formula	space group	functional	remark	ω<sub>max</sub>(Γ) [cm^-1]
triclinic AlAu<sub>15</sub>S<sub>30</sub>Sn<sub>7</sub>Sr<sub>7</sub>	P-1	ML-r2SCAN+rVV10	without LO-TO splitting	407
SrAu2GeS4	I222	ML-r2SCAN+rVV10	without LO-TO splitting	372
monoclinic CuScSe<sub>3</sub>Sr	P2<sub>1</sub>/m	ML-r2SCANh	without LO-TO splitting	260
NaLi3Tc2F12	P-3m1	ML-r2SCAN meta-GGA	without LO-TO splitting	665